Machine-learning estimates for materials that may not exist (not simulated directly):

formula; space group; case; theory; remark; transition level above valence band (+1/0) [eV]
half-Heusler LiAlSi; -; V_Si; ML-r2SCAN with HSE06 band edges; further charges may be stable; 0.3
CsOH·3H₂O; P2₁/c, no. 14; Oᵢ; ML-r2SCAN with HSE06 band edges; further charges may be stable; 1.7
ScNbO₄; C2/c, no. 15; Nbᵢ; ML-DD-RSH-CAM; further charges may be stable; 4.5
Cd₂GeP₄; Pnma, no. 62; Se_P; ML-DD-RSH-CAM; further charges may be stable; 1.2